Surrogate-model predictions

zinc-blende SiGe [#216], pair made of a Pd dopant on a Si site and a B dopant on a Ge site, an ordered alloy / ML-estimated hybrid DFT (HSE06) (remark: shallow levels aren't counted) / acceptor level (0/−) above E_v 0.41 eV
diamond cubic Si [Fd-3m], Ge on Si's site next to interstitial Cl / estimated hybrid DFT (HSE06) / E_b for Fermi energy at mid-gap (positive means attraction) -0.05 eV
wurtzite GaN [P63mc], Ba on Ga's site next to Na on Ga's site / surrogate hybrid DFT (HSE06) / E_b for (Ba_{Ga}–Na_{Ga})[+] from Ba_{Ga}[+] + Na_{Ga}[0] (positive means attraction) 1.56 eV
alpha-Al2O3 [#167], pair made of a Sn dopant on an Al site and a Be dopant on an Al site / surrogate hybrid DFT (HSE06) / E_b for neutral pair from neutral constituents (positive means attraction) 5.53 eV
2H-WSe2 [P63/mmc], Al on W's site next to Nb on W's site / ML-hybrid DFT (HSE06) / E_b for neutral pair from neutral constituents (positive means attraction) 0.26 eV
m-HfO2, pair made of a F dopant on an O site and an As dopant on a Hf site / ML-estimated hybrid DFT (HSE06) / E_b for (As_{Hf}–F_{O})[2+] from As_{Hf}[+] + F_{O}[+] (positive means attraction) 0.02 eV
bixbyite Y2O3, pair made of a Cd dopant on an Y site and a Ba dopant on an Y site / ML-hybrid DFT (HSE06) (remark: shallow levels aren't counted) / acceptor level (0/−) above E_v 1.19 eV
cubic diamond (C), pair made of H in an interstitial position and a substitutional vanadium dopant / ML-hybrid DFT (HSE06) (remark: shallow levels aren't counted) / acceptor level (0/−) below E_c 0.75 eV